Estimates for ideal, clean interfaces

When orthorhombic CrB4(001)/hexagonal Be(10-11) is calculated with ML-r2SCAN+rVV10, the work of separation is 3.84 J/m².
We ran ML-r2SCAN+rVV10 on P63/mmc V2GaC(0001) on P63/mmc Ti3Al(0001) and found that its work of separation is 5.27 J/m².
When cubic NdZn(100)/orthorhombic Zr3AlN(021) is calculated with ML-r2SCAN+rVV10, the work of separation is 2.84 J/m².
When hexagonal LiPd(10-11)/hexagonal Ti2AlN(0001) is calculated with ML-r2SCAN+rVV10, the work of separation is 3.55 J/m².
We ran ML-r2SCAN+rVV10 on hexagonal Zr2InN(0001)/cubic CoSi2(111) and found that its work of separation is 4.19 J/m².
We ran ML-r2SCAN+rVV10 on hexagonal La(0001)/orthorhombic BaPd(010) and found that its work of separation is 1.07 J/m².
We ran ML-r2SCAN+rVV10 on P63/mmc AuSn(0001) on P-6m2 ZrTe(11-20) and found that its work of separation is 1.87 J/m².
When tetragonal Pd4S(100)/orthorhombic Ca3VN3(010) is calculated with ML-r2SCAN+rVV10 (remark: this method failed a lab check: work of separation), the work of separation is 1.94 J/m².
We ran ML-r2SCAN+rVV10 on Pm-3n Nb3Te(111) on Pm-3n Nb3Pt(111) and found that its work of separation is 4.97 J/m².
When orthorhombic YGe3(010)/hexagonal Nb3Te4(10-10) is calculated with ML-r2SCAN+rVV10, the work of separation is 1.53 J/m².
We ran ML-r2SCAN+rVV10 on Fd-3m LaRu2(100) on Cmc21 Y3GaO6(110) (remark: this method failed a lab check: work of separation) and found that its work of separation is 1.67 J/m².
We ran ML-r2SCAN+rVV10 on cubic MgCu2(100)/cubic CdO(100) (remark: this method failed a lab check: work of separation) and found that its work of separation is 1.79 J/m².
When cubic NaBr(100)/trigonal Ba5Nb4O15(0001) is calculated with ML-r2SCAN+rVV10, the work of separation is 0.39 J/m².
When cubic YNiSb(110)/tetragonal AgInTe2(110) is calculated with ML-r2SCAN+rVV10, the work of separation is 1.66 J/m².
When R-3c Al2O3(01-12) on P63mc PbI2(0001) is calculated with ML-r2SCAN+rVV10, the work of separation is 0.27 J/m².
We ran ML-r2SCAN+rVV10 on Pm-3n V3Ge(100) on R-3m NaHF2(11-20) (remark: this method failed a lab check: work of separation) and found that its work of separation is 0.89 J/m².